A (1 1 2) slab of CaNiPd2 intermetallic in P4/mmm was studied in ML-DFT-PBEsol, where its vacuum work function equals 3.41 eV.